ML estimates for possibly hypothetical materials.

Q: What does ML-r2SCAN meta-GGA give for La2SrGeO6 [R3]?
A: The electron Frohlich coupling is 2.6.